# Surrogate-model predictions for known or invented materials

ML-DFT (r2SCAN) predicts that Ti$_{21}$Hf$_{8}$La$_{4}$N$_{19}$ (P6$_{3}$/mmc) has a shear modulus of 116 GPa. ML-hybrid DFT (HSE06) gives Bi on Te's site in ZnLiAsTe (R3m) (remark: further charges may be stable) a transition level above valence band (0/-1) of 0.28 eV. ML-r2SCAN+rVV10 predicts that the (001) face of CuIn$_{5}$Al$_{2}$MgTe$_{12}$ (P2$_{1}$) has a surface energy of 0.44 J/m2. ML-r2SCAN+rVV10 gives C$_{18}$H$_{10}$Br$_{2}$Se$_{2}$O$_{4}$ (P2$_{1}$/c) a predicted band gap of 2.45 eV. ML-DFT (r2SCAN) gives TaYCa$_{2}$N$_{4}$ (P2/m) a shear modulus of 127 GPa. ML-HSEsol gives InAgMgS$_{3}$ (R3m) (remark: without LO-TO splitting) a highest zone-center phonon of 379 cm-1. ML-DFT (r2SCAN) predicts that the IrSi/BeTe (001) metal-semiconductor junction has an interface energy of 1.62 J/m². ML-r2SCAN+U and HSE06 gives AlKCs$_{2}$F$_{6}$ (Pcca) a static dielectric constant of 7.0.